Surrogate-model predictions

Task: estimate the estimated r2SCAN+rVV10 result for AuSn(0001) grown on PtS₂(0001) (remark: this method failed a lab check: work of separation).
Answer: work of separation 0.59 J/m²

Task: estimate the estimated r2SCAN+rVV10 result for LaBi(100) grown on AlTaO₄(010) (remark: this method failed a lab check: work of separation).
Answer: work of separation 1.59 J/m²